{"compound": "anti-bixbyite magnesium phosphide (100) on a cubic germanium telluride (100) substrate", "method": "ML-r²SCAN+rVV10", "remark": "this method failed a lab check", "work of separation (WoS) [J m-2]": 0.79}
{"compound": "Pm-3m LaB6(111) on Pmmn Cu3Al(001)", "method": "ML-r²SCAN+rVV10", "remark": "this method failed a lab check", "work of separation (WoS) [J m-2]": 1.95}
{"compound": "cubic ruthenium aluminide (110) on a fcc gold (111) substrate, coincidence cell 2", "method": "ML-r²SCAN+rVV10", "remark": "this method failed a lab check", "work of separation (WoS) [J m-2]": 3.17}
{"compound": "P4/nmm ThOTe(001) on R-3m Sb2Te3(0001)", "method": "ML-r²SCAN+rVV10", "remark": "this method failed a lab check", "work of separation (WoS) [J m-2]": 0.27}
{"compound": "α-W (100) on an orthorhombic tantalum(V) nitride (001) substrate", "method": "ML-r²SCAN+rVV10", "remark": "this method failed a lab check", "work of separation (WoS) [J m-2]": 4.18}
{"compound": "cubic titanium nitride (100) on a tetragonal AlInAs2 (112) [zincblende (110)] substrate", "method": "ML-r²SCAN+rVV10", "remark": "this method failed a lab check", "work of separation (WoS) [J m-2]": 0.78}
{"compound": "orthorhombic dicalcium stannide (001) on a rhombohedral rhodium trifluoride (01-12) substrate", "method": "ML-r²SCAN+rVV10", "remark": "this method failed a lab check", "work of separation (WoS) [J m-2]": 3.53}
{"compound": "β-W (110) on a cubic titanium carbide (100) substrate", "method": "ML-r²SCAN+rVV10", "remark": "this method failed a lab check", "work of separation (WoS) [J m-2]": 4.39}
{"compound": "orthorhombic SrSn (111) on an orthorhombic AlInN2 (100) [wurtzite (11-20)] substrate, coincidence cell 3", "method": "ML-r²SCAN+rVV10", "remark": "this method failed a lab check", "work of separation (WoS) [J m-2]": 1.49}
{"compound": "cubic aluminum arsenide (110) on a tetragonal AlGaAs2 (112) [zincblende (110)] substrate", "method": "ML-r²SCAN+rVV10", "remark": "this method failed a lab check", "work of separation (WoS) [J m-2]": 2.00}
{"compound": "orthorhombic TaVO5 (101) on an orthorhombic dicobalt silicide (001) substrate", "method": "ML-r²SCAN+rVV10", "remark": "this method failed a lab check", "work of separation (WoS) [J m-2]": 1.23}
{"compound": "orthorhombic calcium chloride (010) on a cubic zirconia (111) substrate", "method": "ML-r²SCAN+rVV10", "remark": "this method failed a lab check", "work of separation (WoS) [J m-2]": 0.65}